1. Mg₃La₆Br₅ [C2/m]: ML-r2SCAN+rVV10 reflectance (650 nm) 47.8 %
2. Ag₁₃Ba [Fm-3c]: ML-DFT (r2SCAN) reflectance (650 nm) 85.1 %
3. PbNb₁₂Sb₃ [I4/mmm]: ML-DFT (r2SCAN) reflectance (650 nm) 58.3 %
4. PdNi₆Zn₆AlGd [P-3m1]: ML-DFT (r2SCAN) reflectance (650 nm) 62.5 %